Properties predicted by machine learning

Ba2Ra6Pb4O21 (P21) by ML-r²SCAN+rVV10 -> valence-band hole effective mass 7.1 m_e
Zr3GeO8 (I-42m) by ML-r²SCAN -> valence-band hole effective mass 2.65 m_e
ordered LiIn0.5Al0.5F3 (Imm2) by ML-r²SCAN -> valence-band hole effective mass 2.78 m_e
NaAgGeBr4 (I-4m2) by ML-r²SCAN+rVV10 -> valence-band hole effective mass 0.45 m_e
AgScSe2 (R3m) by ML-r²SCAN+rVV10 -> valence-band hole effective mass 0.54 m_e
TlP4F13 (I4/m) by ML-r²SCAN+rVV10 -> valence-band hole effective mass 4.9 m_e
KLuFeO3 (Cmcm) by ML-r²SCAN+U -> valence-band hole effective mass 3.7 m_e
AcAgOSe (P4/nmm) by ML-r²SCAN -> valence-band hole effective mass 0.75 m_e
RbTlPtF6 (P312) by ML-r²SCAN -> valence-band hole effective mass 11.5 m_e
Sr2NbN3 (C2/c) by ML-r²SCAN -> valence-band hole effective mass 2.34 m_e
Rb2Ca2Ge3O9 (P-1) by ML-r²SCAN -> valence-band hole effective mass 11.8 m_e
AgAl3(SO4)2(OH)6 (P-1) by ML-r²SCAN+U -> valence-band hole effective mass 11.7 m_e
AcCoTcO6 (P312) by ML-r²SCAN+U -> valence-band hole effective mass 5.0 m_e
Bi2(O2)F6 (P21/c) by ML-r²SCAN -> valence-band hole effective mass 5.1 m_e
Si4Ru4SeS3 (Cmce) by ML-r²SCAN+rVV10 -> valence-band hole effective mass 0.64 m_e
Sc2AlTl3Ag6O12 (P3m1) by ML-r²SCAN -> valence-band hole effective mass 2.25 m_e
Sr2MgGa2Te6 (C2/m) by ML-r²SCAN -> valence-band hole effective mass 0.60 m_e
AgYCr2O8 (I-4m2) by ML-r²SCAN -> valence-band hole effective mass 3.9 m_e
FrCd6P2S3Cl4 (P-3m1) by ML-r²SCAN+rVV10 -> valence-band hole effective mass 2.25 m_e
BaNpAt6 (R-3) by ML-r²SCAN+rVV10 -> valence-band hole effective mass 2.34 m_e
NaAgSiS3 (Cc) by ML-r²SCAN+rVV10 -> valence-band hole effective mass 1.58 m_e
CaMg3Zr4O12 (C2) by ML-r²SCAN -> valence-band hole effective mass 4.9 m_e
LiNbCoGa (F-43m) by ML-r²SCAN -> valence-band hole effective mass 0.73 m_e
CaIn2HfO6 (R3) by ML-r²SCAN -> valence-band hole effective mass 5.3 m_e